Machine-learning estimates, not calculations

Task: estimate the surrogate HSE06 result for Co substituting for Si adjacent to Pd substituting for Si in 4H-SiC (remark: shallow levels aren't counted).
Answer: location of ε(0/-1) above the valence band edge 1.12 eV

Q: What does surrogate HSE06 give for a vacancy left by a missing Ga atom and a vacancy on the Ga sublattice on neighbouring sites in wurtzite GaN (remark: shallow levels aren't counted)?
A: The thermodynamic -3/-4 level above the valence band is 2.67 eV.

Q: What does ML-predicted HSE06 give for sulfur on the oxygen site next to strontium substituting for zinc in InGaZnO4 in P2/m (an ordered alloy)?
A: The stabilization energy of the pair in S_O(0) + Sr_Zn(0) → S_O–Sr_Zn(0) is -0.02 eV.

Task: estimate the ML-predicted HSE06 result for the P_Se-P_Se pair in 2H-WSe2 in P63/mmc.
Answer: binding energy, neutral complex from neutral partners 0.46 eV

Task: estimate the ML-estimated HSE06 result for Be on Ga's site next to Zr on Ga's site in 3C-GaP.
Answer: energy released by the reaction Be_Ga(-1) + Zr_Ga(+1) → Be_Ga–Zr_Ga(0) 0.44 eV

Task: estimate the estimated HSE06 result for a nearest-neighbor pair of Zn substituting for Si and a Te_N substitution in sinoite (Si2N2O).
Answer: binding energy for E_F pinned at the valence band's top 3.08 eV

Q: What does ML-estimated HSE06 give for one Ni atom in an interstitial position in the first coordination shell of a single Si atom replacing In in c-In2O3?
A: The defect-pair binding energy for Si_In(+1) + Ni_i(0) → Si_In–Ni_i(+1) is 0.65 eV.

Task: estimate the estimated r2SCAN result for As in interstitial configuration, q = +1 in YOF (rhombohedral).
Answer: kinetic barrier to long-range diffusion 1.49 eV

Task: estimate the ML-HSE06 result for tellurium on the germanium site paired with an extra, interstitial hydrogen atom in diamond-cubic Ge in Fd-3m.
Answer: binding energy (positive if they attract) (Fermi level at the conduction band's bottom) 1.3 eV

Q: What does ML-predicted HSE06 give for F substituting for O paired with a F_i interstitial in β-Ga2O3?
A: The binding energy for F_O(+1) + F_i(0) → F_O–F_i(+1) is 0.3 eV.

Task: estimate the surrogate r2SCAN result for Ga_Au with a neighbouring V_Au in fcc Au.
Answer: long-range migration barrier 0.42 eV

Q: What does ML-predicted HSE06 give for a complex of substitutional C on the N sublattice and a N interstitial in wurtzite AlN in P63mc?
A: The defect-pair binding energy for C_N(+1) + N_i(+2) → C_N–N_i(+3) is 3.07 eV.